Estimates for ideal, clean interfaces

Pd4S (100)/SeO2 (100) interface by ML-r2SCAN+rVV10 (remark: this method failed a lab check: work of separation) -> work of separation 0.92 J/m²
LaZn (110)/PbF2 (110) interface by ML-r2SCAN+rVV10 (remark: this method failed a lab check: work of separation) -> work of separation 1.94 J/m²